Output of a DFT surrogate for known or invented materials

1. Sc3MgCo2 (space group P4/mmm, #123), V_Sc migration, path: the easiest: ML-r²SCAN on a learned potential's paths E_mig 0.79 eV
2. Sr2NpO5 (space group C2/c, #15), V_O migration, ion charge: -2, path: the easiest: ML-HSE06 on a learned potential's paths E_mig 0.63 eV
3. AgH3C5O3Se (space group P-1, #2), V_Ag migration, ion charge: 1, path: the easiest: ML-r²SCAN on a learned potential's paths E_mig 0.59 eV
4. Sr2MnHfO6 (space group C2/m), Sr migration by the interstitial mechanism, charge: 2, path: the easiest: ML-r²SCAN+U on a learned potential's paths E_mig 1.01 eV
5. GdIn4WO7 (space group C2/m, #12), V_O migration, ion charge: 1, path: the easiest: ML-HSE06 on a learned potential's paths E_mig 0.77 eV
6. Ga7InP8 (space group F-43m, #216), indium diffusing interstitially, ion charge: 3, path: the easiest: ML-r²SCAN on a learned potential's paths E_mig 0.89 eV
7. Sc2C (space group Pbcn, #60), V_Sc migration, path: the easiest: ML-r²SCAN on a learned potential's paths E_mig 1.19 eV
8. Mo3Ge2N (space group P4_132, #213), V_Ge migration, path: the easiest: ML-r²SCAN on a learned potential's paths E_mig 0.67 eV